| Formula | Method | Remark | Work of separation [J/m²] |
|---|---|---|---|
| WC-terminated ζ-Fe2N-structured W<sub>2</sub>C (110)–Sb (0001) interface | ML-r2SCAN+rVV10 | this method failed a lab check | 1.78 |
| Al-terminated 211 MAX-structured Ti<sub>2</sub>AlN (0001)–Ir (111) interface | ML-r2SCAN+rVV10 | this method failed a lab check | 5.01 |
| rock salt-structured MgO (001)–Rh (111) interface | ML-r2SCAN+rVV10 | this method failed a lab check | 0.99 |
| monazite-structured LaPO<sub>4</sub> (010)–Al (111) interface | ML-r2SCAN+rVV10 | this method failed a lab check | 0.50 |
| zabuyelite-structured Li<sub>2</sub>CO<sub>3</sub> (001)–Co (0001) interface | ML-r2SCAN+rVV10 | this method failed a lab check | 0.42 |
| Sb(0001) on Ti-ended Ti3AlC2(0001) (312 MAX structure) | ML-r2SCAN+rVV10 | this method failed a lab check | 2.13 |
| rhombohedral perovskite-structured LaAlO<sub>3</sub> (11−20)–Ba (110) interface | ML-r2SCAN+rVV10 | this method failed a lab check | 1.04 |
| Sc-terminated aluminium diboride-structured ScB<sub>2</sub> (0001)–Co (0001) interface | ML-r2SCAN+rVV10 | this method failed a lab check | 4.07 |
| B-terminated aluminium diboride-structured NbB<sub>2</sub> (0001)–TiN (001) interface | ML-r2SCAN+rVV10 | this method failed a lab check | 2.32 |
| Hf-terminated aluminium diboride-structured HfB<sub>2</sub> (0001)–Ir (001) interface | ML-r2SCAN+rVV10 | this method failed a lab check | 6.57 |
| anti-rutile-structured Ti<sub>2</sub>N (111)–Pt (001) interface | ML-r2SCAN+rVV10 | this method failed a lab check | 4.70 |
| Ni(111) on Ga-ended Ti2GaC(0001) (211 MAX structure) | ML-r2SCAN+rVV10 | this method failed a lab check | 3.97 |